Output of a DFT surrogate for known or invented materials (not first-principles results)

At the ML-r2SCAN+rVV10 level, the (10-1) surface of AgOSiN (P21/m) shows a valence band maximum below the vacuum level of 5.53 eV. According to ML-r2SCAN, the (10$\bar{1}$) La$_6$Sc$_3$SbO$_{16}$ surface (P1) has a valence band maximum below the vacuum level of 5.26 eV. At the ML-r2SCAN level, the (0001) LiCaVF$_6$ surface (P$\bar{3}$1c) shows a valence band maximum below the vacuum level of 5.15 eV. According to ML-r2SCAN, the (11$\bar{2}$0) CoTiO$_3$ surface (R3c) has a valence band maximum below the vacuum level of 5.56 eV. At the ML-r2SCAN+rVV10 level, the (101) surface of HgZn4Si5As10 (I-4) shows a valence band maximum below the vacuum level of 5.17 eV. At the ML-r2SCAN level, the (001) Mg$_7$TaZn$_2$O$_{11}$ surface (P2$_1$/m) shows a valence band maximum below the vacuum level of 3.10 eV. According to ML-r2SCAN, the (100) PtAu$_2$O$_5$ surface (Cmmm) has a valence band maximum below the vacuum level of 6.41 eV. According to ML-r2SCAN+rVV10, the (101) Cs$_2$S surface (P2$_1$2$_1$2$_1$) has a valence band maximum below the vacuum level of 2.39 eV. At the ML-r2SCAN level, the (120) surface of RbAlH3 (P21/c) shows a valence band maximum below the vacuum level of 4.28 eV. At the ML-r2SCAN+rVV10 level, the (10$\bar{2}$) B$_6$S$_4$ surface (P2$_1$/c) shows a valence band maximum below the vacuum level of 5.96 eV. According to ML-r2SCAN, the (01$\bar{1}$2) Sr$_2$Cu$_4$Si$_2$O$_9$ surface (P3$_1$21) has a valence band maximum below the vacuum level of 4.49 eV. According to ML-r2SCAN, the (001) SrZnOSe surface (Cmc2$_1$) has a valence band maximum below the vacuum level of 4.99 eV.